Machine-learning estimates, not calculations

BaNbO₃(110) [Pm-3m]/SrCN₂(11-20) [R-3m]
functional: ML-predicted r²SCAN+rVV10
remark: this method failed a lab check: work of separation
work of separation: 1.22 J/m²

ZrMo₂O₈(20-1) [C2/c]/NaYS₂(0001) [R-3m]
functional: ML-predicted r²SCAN+rVV10
work of separation: 0.51 J/m²

TiO₂(112) [I4₁/amd]/LiCoO₂(10-14) [R-3m]
functional: ML-predicted r²SCAN+rVV10
work of separation: 0.95 J/m²

Co(0001) in contact with quartz-type GeO₂(0001)
functional: ML-predicted r²SCAN+rVV10
remark: this method failed a lab check: a work of adhesion's change between two substrates
work of separation: 0.34 J/m²

Pm-3m ZrRh3(110) on P6/mmm HfB2(0001)
functional: ML-predicted r²SCAN+rVV10
work of separation: 6.1 J/m²

Ti₃O(0001) [P-31c]/PdGe(101) [Pnma]
functional: ML-predicted r²SCAN+rVV10
work of separation: 3.86 J/m²

P4/nmm AgLaOS(001) on R-3m CuInO2(11-20)
functional: ML-predicted r²SCAN+rVV10
work of separation: 1.16 J/m²

CdCN₂(01-12) [R-3m]/HfO₂(100) [P4₂/nmc]
functional: ML-predicted r²SCAN+rVV10
work of separation: 1.74 J/m²

Cr(110) on PdCoO2(01−12) (delafossite structure)
functional: ML-predicted r²SCAN+rVV10
remark: this method has passed no lab check, and failed one on pairs that react
work of separation: 3.55 J/m²

P42/mnm MnF2(110) on I222 Ag2BaSnS4(001)
functional: ML-predicted r²SCAN+rVV10
work of separation: 0.62 J/m²

Ti(0001) [P6₃/mmc]/K(110) [Im-3m]
functional: ML-predicted r²SCAN+rVV10
work of separation: 0.92 J/m²

La(111) [Fm-3m]/FePt(001) [P4/mmm]
functional: ML-predicted r²SCAN+rVV10
work of separation: 3.76 J/m²

Fm-3m Ni(110) on P4/nmm BiOCl(001)
functional: ML-predicted r²SCAN+rVV10
remark: this method failed a lab check: work of separation
work of separation: 0.88 J/m²

TiSi₂(111) [Fddd]/VIr₃(100) [Pm-3m]
functional: ML-predicted r²SCAN+rVV10
work of separation: 4.68 J/m²

Si(111) [Fd-3m]/BaO₂H₂(001) [P2₁/c]
functional: ML-predicted r²SCAN+rVV10
work of separation: 1.21 J/m²

RuB₂(001) [Pmmn]/RbLuO₂(0001) [R-3m]
functional: ML-predicted r²SCAN+rVV10
remark: this method failed a lab check: work of separation
work of separation: 0.47 J/m²

P63mc CuI(10-10) on P-3m1 MgO2H2(0001)
functional: ML-predicted r²SCAN+rVV10
work of separation: 0.21 J/m²

P63/mmc GaSe(0001) on Fddd Sc2Se3(001)
functional: ML-predicted r²SCAN+rVV10
work of separation: 0.26 J/m²

Fd-3m Si(100) on P-6m2 GaSe(0001)
functional: ML-predicted r²SCAN+rVV10
work of separation: 0.3 J/m²

YH₂(110) [Fm-3m]/K₂SnCl₆(110) [Fm-3m]
functional: ML-predicted r²SCAN+rVV10
remark: this method failed a lab check: work of separation
work of separation: 1.6 J/m²

LuPO₄(110) [I4₁/amd]/AgScSe₂(10-12) [P-3m1]
functional: ML-predicted r²SCAN+rVV10
work of separation: 0.43 J/m²

Pnma Co2Si(101) on Pm-3m VTc(110)
functional: ML-predicted r²SCAN+rVV10
work of separation: 5.27 J/m²

Na(111) [Im-3m]/ZrSe₂(0001) [P-3m1]
functional: ML-predicted r²SCAN+rVV10
remark: this method failed a lab check: work of separation
work of separation: 1.15 J/m²

Zr(0001) in contact with TiB(210)
functional: ML-predicted r²SCAN+rVV10
remark: this method has passed no lab check, and failed one on pairs that react
work of separation: 3.82 J/m²

ZnGeP₂(100) [I-42d]/La₂Sn₂O₇(100) [Fd-3m]
functional: ML-predicted r²SCAN+rVV10
work of separation: 2.85 J/m²

CoPt(001) [P4/mmm]/In(001) [I4/mmm]
functional: ML-predicted r²SCAN+rVV10
work of separation: 2.8 J/m²

ThCl₄(100) [I4₁/amd]/RbSmSe₂(0001) [R-3m]
functional: ML-predicted r²SCAN+rVV10
work of separation: 0.3 J/m²

La₂O₂Te(102) [I4/mmm]/CsPbBr₃(010) [Pnma]
functional: ML-predicted r²SCAN+rVV10
work of separation: 0.79 J/m²

Ho(10-11) [P6₃/mmc]/RbLaS₂(0001) [R-3m]
functional: ML-predicted r²SCAN+rVV10
remark: this method failed a lab check: work of separation
work of separation: 0.46 J/m²

P4/mbm Hf3Ge2(110) on Fd-3m YNi2(110)
functional: ML-predicted r²SCAN+rVV10
work of separation: 4.05 J/m²

ScGe(010) [Cmcm]/Er₂O₂Se(0001) [P-3m1]
functional: ML-predicted r²SCAN+rVV10
remark: this method failed a lab check: work of separation
work of separation: 1.45 J/m²

Pt₂Si₃(0001) [P6₃/mmc]/Li₂O(111) [Fm-3m]
functional: ML-predicted r²SCAN+rVV10
remark: this method failed a lab check: work of separation
work of separation: 1.26 J/m²